Estimates for ideal, clean interfaces

P-1 HfZrO4(001) [baddeleyite (001)] on R-3c TeO3(01-12) was studied in ML-r2SCAN+rVV10, where its work of separation (WoS) equals 3.35 J/m2.
Within ML-r2SCAN+rVV10, TbNiSb(110) covered by WSi$_2$(001) (remark: this method failed a lab check: work of separation) is found to have a work of separation (WoS) of 2.51 J/m2.